# Estimates from a network trained on simulations for real and hypothetical materials (not simulated directly)

Crystal, Symmetry, Theory, E_vac − E_VBM [eV]
NaMgP(0 0 1) slab, "P4/nmm, no. 129", ML-r²SCAN, 2.95